Machine-learning estimates, not calculations

With surrogate HSE06, we obtain for the Sb_Al-Zr_Al pair in α-Al2O3 a stabilization energy of the pair in Sb_Al(-2) + Zr_Al(-1) → Sb_Al–Zr_Al(-3) of 1.23 eV. Calculations on an extra, interstitial hydrogen atom beside a cobalt interstitial in diamond cubic Si [Fd-3m] with estimated HSE06 yield a charge-conserving binding energy for Co_i(+1) + H_i(+1) → Co_i–H_i(+2) of -0.2 eV. With ML-predicted HSE06, we obtain for Y at a site normally held by Hf and a single W atom replacing Hf side by side in polar orthorhombic HfO2 a binding energy of the neutral pair of 3.15 eV. With ML-predicted HSE06, we obtain for the In_B-Sb_B pair in bulk hexagonal BN a binding energy when E_F lies at the conduction band's bottom of 0.27 eV. With ML-HSE06, we obtain for W occupying one Zr site as a nearest neighbour of one H atom in an interstitial position in monoclinic ZrO2 [P21/c] a binding energy (positive if they attract) (W_Zr(-1) + H_i(-1) + e⁻ → W_Zr–H_i(-3)) of 0.11 eV. With ML-estimated HSE06, we obtain for a complex of C at a Si site and a Cl_C substitution in 3C-SiC a binding energy (positive if they attract) (C_Si(0) + Cl_C(+2) → C_Si–Cl_C(+2)) of 2.16 eV. With estimated HSE06, we obtain for substitutional W on the In site next to As at a site normally held by In in zinc-blende InP a binding energy in the neutral charge state of 0.4 eV. Calculations on N in an interstitial position neighboring vanadium in an interstitial position in cubic Sc2O3 [Ia-3] with ML-estimated HSE06 yield an E_bind (neutral pair from neutral constituents, > 0 is attractive) of 3.68 eV. Calculations on a Mn atom occupying a Si site next to a Cl atom at an interstitial site in HfSiO4 [I41/amd] with ML-estimated HSE06 yield an energy gain upon Mn_Si(0) + Cl_i(+1) → Mn_Si–Cl_i(+1) of 1.06 eV. Calculations on one N atom in place of a host O atom next to substitutional Lu on the Mg site in rock-salt MgO with ML-estimated HSE06 yield an energy released by the reaction Lu_Mg(+1) + N_O(0) → Lu_Mg–N_O(+1) of 0.06 eV. With estimated HSE06, we obtain for an empty In lattice site immediately neighbouring the C_O substitutional defect in cubic In2O3 an energy gain upon C_O(+2) + v_In(0) → C_O–v_In(+2) of 6.47 eV. With surrogate HSE06, we obtain for the nearest-neighbour pair of substitutional Ca on the Hf site and a single Zr vacancy in Hf0.5Zr0.5O2 in hafnia's polar orthorhombic form, with Hf and Zr in alternate (001) planes an energy lowering upon pairing, Ca_Hf(0) + v_Zr(0) → Ca_Hf–v_Zr(0) of 1.41 eV. Calculations on K on Ga's site next to Ni on Ga's site in zinc-blende GaAs with estimated HSE06 yield a binding energy (positive if they attract) (between neutral defects) of 0.45 eV. With ML-predicted HSE06, we obtain for a single Fe atom replacing Ga as a nearest neighbour of one Mn atom in an interstitial position in wurtzite GaN [P63mc] an association energy for Fe_Ga(0) + Mn_i(+1) → Fe_Ga–Mn_i(+1) of 0.99 eV. Calculations on a complex of substitutional Zn on the Ge site and substitutional Te on the Ge site at nearest-neighbour separation in α-Ge with estimated HSE06 yield a binding energy in the neutral charge state of 2.95 eV. Calculations on Li on In's site next to Ta on Zn's site in InGaZnO4 [P2/m] (an ordered alloy) with ML-predicted HSE06 yield an energy lowering upon pairing, Li_In(-1) + Ta_Zn(+3) → Li_In–Ta_Zn(+2) of 1.2 eV. Calculations on a vacant Zn site adjacent to the Al_Zn substitutional defect in zinc-blende ZnSe with surrogate HSE06 yield a binding energy for Al_Zn(+1) + v_Zn(-1) → Al_Zn–v_Zn(0) of 0.57 eV. Calculations on the nearest-neighbour pair of substitutional Na on the Zn site and one F atom in place of a host S atom in zinc-blende ZnS [F-43m] with estimated HSE06 yield a complex binding energy with E_F at mid-gap of 1.37 eV. With ML-predicted HSE06, we obtain for the nearest-neighbour pair of the B-on-Si substitution and a vacancy left by a missing Si atom in α-quartz SiO2 [P3221] a reaction energy gain for B_Si(0) + v_Si(0) → B_Si–v_Si(0) of 1.58 eV. Calculations on Be substituting for W paired with Be on the W site in tungstenite (WS2) [P63/mmc] with ML-HSE06 yield an energy lowering upon pairing, Be_W(-1) + Be_W(0) → Be_W–Be_W(-1) of 0.98 eV. Calculations on the B_Al-In_Al pair in wurtzite AlN with ML-predicted HSE06 yield a binding energy for B_Al(0) + In_Al(0) + 2 e⁻ → B_Al–In_Al(-2) of 0.22 eV. With estimated HSE06, we obtain for the Ag_C substitutional defect paired with As substituting for C at nearest-neighbour distance in diamond an energy released by the reaction Ag_C(-3) + As_C(+1) → Ag_C–As_C(-2) of 3.24 eV. Calculations on a complex of a Ca_In substitution and hafnium on the gallium site in CuAu-I ordered InGaAs2 [P-4m2] (an ordered alloy) with surrogate HSE06 yield a stabilization energy of the pair in Ca_In(-1) + Hf_Ga(+1) → Ca_In–Hf_Ga(0) of 0.27 eV. With ML-predicted HSE06, we obtain for the 1NN complex of one Be atom in an interstitial position with Ta on the La sublattice in hexagonal La2O3 a complex binding energy, Ta_La(-2) + Be_i(0) → Ta_La–Be_i(-2) of 0.77 eV.